Ru2Si (001) on a RbCaF3 (110) substrate
functional: ML-r2SCAN+rVV10
remark: this method failed a lab check
work of separation: 0.79 J/m²

monoclinic Ag2Bi2In2Pt (space group C2/m)
functional: ML-r2SCAN+rVV10
bulk modulus: 72 GPa

TlInTe2 (110)/CuBSe2 (110) stack
functional: ML-r2SCAN+rVV10 with HSE06 band edges
valence offset (film less substrate): 0.75 eV

monoclinic AgScSeTe (space group P21)
functional: ML-HSE06
electronic permittivity: 9.6

R-3m CaGa2As2(11-20) on C2/m Al2O3(100)
functional: ML-r2SCAN+rVV10 with HSE06 band edges
valence offset (film less substrate): 4.94 eV

monoclinic AlN3Sr3 (100) surface (space group P21/c), from the bulk band edges
functional: ML-r2SCAN
ionization potential: 1.86 eV

ZrMnO3 (space group Pnma), (013) surface
functional: an ML model of the study of adsorption in HSE06+D4 (starting from r2SCAN's structures)
adsorption energy of H by HSE06+D4: 0.22 eV

Nb3Au2/BeTe (001) interface
functional: ML-r2SCAN with HSE06 band edges
remark: this method failed a lab check
electron barrier: 1.87 eV

cubic Bi2Ga (space group Pa-3)
functional: ML-r2SCAN+rVV10, from the Fermi surface
mean plasma frequency: 5.44 eV

CuNi5 (space group Cmmm)
functional: ML-r2SCAN+rVV10
shear modulus: 98 GPa

K2AgF4 (space group Cmce)
functional: ML-HSE06
electronic permittivity: 2.39

hexagonal IrSi3Y2 (space group P63/mmc), Ir_Si + Si_Ir antisite pair, charge: 0
functional: ML-r2SCAN
energy to exchange two nearby atoms: 1.68 eV